Approximate values from a learned model for materials that may not exist (not calculations):

SbAsS3 (Cmc2_1) | ML-r2SCAN (remark: without LO-TO splitting) | top zone-centre optical mode: 355 1/cm